Estimates for ideal, clean interfaces

crystal; functional; remark; work of separation [J/m²]
ErMg(110)/Nb₆C₅(111̄); estimated r²SCAN+rVV10; -; 3.4
PdAs₂(110)/PtTe(0001); estimated r²SCAN+rVV10; -; 0.7
NiF₂(110)/KCl(100); estimated r²SCAN+rVV10; -; 0.4
bcc W(110)/ThNi₂(0001); estimated r²SCAN+rVV10; -; 4.9
Al(111)/Pd₁₆S₇(110); estimated r²SCAN+rVV10; -; 3.3
P63/mmc MnAs(10-11) on P-3m1 CaCd2As2(0001); estimated r²SCAN+rVV10; this method failed a lab check: work of separation; 1
WC(101̄0)/Sn(110); estimated r²SCAN+rVV10; -; 2.1
ZrB₁₂(100)/TaSb₂(101̄); estimated r²SCAN+rVV10; -; 1.5